# Surrogate-model predictions for materials that may not exist

Cs12Ti2S5I3Br7 (P21/c) by ML-DFT (r2SCAN) → effective mass of holes 16.5 m_0
BaSrCu4Se4 (P21/m) by ML-r²SCAN+rVV10 → effective mass of holes 0.69 m_0
Na₄Y₃MoO₈ (R-3m) by ML-DFT (r2SCAN) → effective mass of holes 6.0 m_0
C₁₂H₁₁FeNO₅S (P-1) by ML-r²SCAN+rVV10 → effective mass of holes 25.1 m_0
BaCd₂ZnSe₄ (I-4) by ML-r²SCAN+rVV10 → effective mass of holes 0.80 m_0
Ag₂CuO₂ (Immm) by ML-hybrid DFT (HSE06) → effective mass of holes 1.25 m_0
Sn₃SeS₈ (R-3m) by ML-r²SCAN+rVV10 → effective mass of holes 1.10 m_0
CsMn(SiO4)2 (C2/m) by ML-r²SCAN+U → effective mass of holes 3.5 m_0
CdZr2TeO8 (Cmmm) by ML-DFT (r2SCAN) → effective mass of holes 2.04 m_0
CuAsCl (R-3m) by ML-r²SCAN+rVV10 → effective mass of holes 1.10 m_0
Sr₂SeO₅ (Cmcm) by ML-DFT (r2SCAN) → effective mass of holes 2.54 m_0
Sr₂CaFe₃I₁₂ (P4/n) by ML-r²SCAN+U+rVV10 → effective mass of holes 10.6 m_0
K₃PoF (Pm-3m) by ML-r²SCAN+rVV10 → effective mass of holes 0.98 m_0
MnTiO₄ (I-4m2) by ML-r²SCAN+U → effective mass of holes 2.38 m_0
NaAl₃Cu₂Hg₃Cl₁₈ (C2) by ML-r²SCAN+rVV10 → effective mass of holes 13.0 m_0
Rb2NaSc3F12 (R-3m) by ML-DFT (r2SCAN) → effective mass of holes 16.8 m_0
ZnBeSe₂ (R3m) by ML-r²SCAN+rVV10 → effective mass of holes 0.59 m_0
InGeTe₃ (P-31m) by ML-DFT (r2SCAN) → effective mass of holes 0.57 m_0
C₄H₈As₃O₃P (P-1) by ML-r²SCAN+rVV10 → effective mass of holes 3.6 m_0
Mg₃Cd₃Zn₂S₈ (R3m) by ML-DFT (r2SCAN) → effective mass of holes 1.23 m_0
Ba₂IrO₄ (Pbca) by ML-DFT (r2SCAN) → effective mass of holes 5.1 m_0
LiGaI₃ (P2₁/m) by ML-r²SCAN+rVV10 → effective mass of holes 1.92 m_0
Sr2CaI6 (P42/mnm) by ML-r²SCAN+rVV10 → effective mass of holes 1.57 m_0
La6Pb4O17 (P-1) by ML-DFT (r2SCAN) → effective mass of holes 4.3 m_0